Estimates, from a fitted model

Columns: ML-estimated volume per atom V₀ [Å³]; ML-estimated formation enthalpy [eV/atom]; ML-estimated point of fusion [K]; ML-estimated Debye temperature [kelvin]
HfFe1.9Ga0.1 is 14.4 -0.29 1927 375
H6RhGe6N2ClO2 (C2/c) is 14.5 -0.55 726 275
Ag3V2Na3F12 is 13.5 -2.56 935 291
EuSi0.4Ge1.6 is 23 -0.64 1298 254
F6RbRhZn is 14.3 -2.39 1033 303
NbGa3S8Br14 is 30 -0.66 463 137
Ti5Sm4Si4O22 is 11.8 -3.42 1855 546
Sn2CCl2 is 24 -0.38 619 185
Ca2EuSb2 is 34 -1.25 1714 224
WC4Te2I2 is 26 0.30 928 142
CN3Cl2 is 17.5 0.30 328 206
Pd2SnCe is 21 -0.87 1552 197
DyBNi3 is 12.4 -0.51 1620 372
Co3H10N2O5 is 8.5 -0.87 736 424
Hg0.949Sr0.2Ba1.8CuO4.02 is 17.6 -1.87 1478 262
CoGd2GeO6 is 11.5 -2.82 1886 461
Ga2RbAs2H5O11 (P21/c) is 11.4 -1.61 897 382
Si3C5N is 9.8 -0.29 2304 1063
ReBr2 is 27 -0.38 841 135
FeAgI4 is 35 -0.33 662 116
MnBa2SiO6 is 14.2 -2.95 1850 380
InHoO3 is 13.9 -2.93 2361 407
WINO8F7 is 15.0 -1.12 348 191
Pb3La5Cl is 31 -1.07 1688 172